Predictions of a model fitted to DFT (not first-principles results):

- orthorhombic SrSn (001) contact to monoclinic MnPS₃ (001): ML-r2SCAN+rVV10 with HSE06 band edges (remark: this method failed a lab check) ΦBn 0.5 eV
- cubic TiN (100) contact to hexagonal GaN (10-10): ML-r2SCAN+rVV10 with HSE06 band edges (remark: this method failed a lab check) ΦBn 1.0 eV
- P-3m1 SiTe2(10-10) on Pm-3m KHgF3(100): ML-r2SCAN+rVV10 with HSE06 band edges (remark: this method failed a lab check) ΦBn 0.9 eV
- monoclinic ZrTe₃ (001) contact to PbFCl-type LaSF (001): ML-r2SCAN+rVV10 with HSE06 band edges (remark: this method failed a lab check) ΦBn 0.6 eV